The (110) surface of Sc3Al6C4Se2 [F-43m] was studied in ML-RPBE, where its RPBE-calculated hydrogen adsorption energy ΔE_H* equals -0.80 eV.
an YZn(110)/Bi2MgO6(100) junction was studied in ML-r2SCAN+rVV10 (remark: this method failed a lab check), where its ideal work of separation equals 5.94 J/m2.
A nitrogen-on-lithium antisite in tetragonal Li8GeO3N2 [I-4m2, tetragonal] was studied in ML-r2SCAN with HSE06 band edges (remark: further charges may be stable), where its acceptor level (0/−) above E_v equals 2.75 eV.
monoclinic Ge2Se3 [P2_1/c, monoclinic] was studied in ML-HSE, where its high-frequency dielectric constant ε_∞ equals 7.24.
a crystalline W3ZrC4/a-ZrO2 stack was studied in ML-r²SCAN (remark: a learned potential made the glass), where its work of separation with slabs frozen at the interface geometry equals 1.95 J/m2.
monoclinic CrAl2Li3O6 [C2/m, monoclinic] was studied in ML-r²SCAN, where its formation energy equals -2.80 eV/atom.
A platinum atom occupying a cadmium lattice site in tetragonal GaCd2AgSe4 [I-42m, tetragonal] was studied in ML-DD-RSH-CAM (remark: further charges may be stable), where its donor level (+/0) above E_v equals 0.79 eV.
Within ML-r2SCAN+rVV10 with HSE06 band edges, MgCO3(10−14) (calcite type) with a Sc(0001) overlayer is found to have an n-type Schottky barrier height of 1.76 eV.
Within ML-r²SCAN, hexagonal Al6In2Ga8Ge2W3 [P6_3/mmc, hexagonal] is found to have an intraband plasma frequency of 3.05 eV.
Within an ML model of a dielectric-dependent hybrid + spin-orbit coupling, the β-Al1.5In0.25Ga0.25O3/β-Al1.25In0.5Ga0.25O3 interface grown on β-Al0.75In0.25GaO3(−201) (remark: this method failed a lab check) is found to have a VBO (first layer relative to the second layer) of -0.31 eV.
Within ML-r2SCAN with hybrid band edges, amorphous Si0.7Nb0.3S2.15 on 4H-SiC (remark: a learned potential made the glass; this method failed a lab check) is found to have a ΔE_c (insulator relative to the semiconductor) of 0.97 eV.
amorphous Y64Si36 oxynitride with 44% N was studied in ML-r2SCAN+rVV10 (remark: a learned potential made the glass), where its density equals 4.50 g/cm3.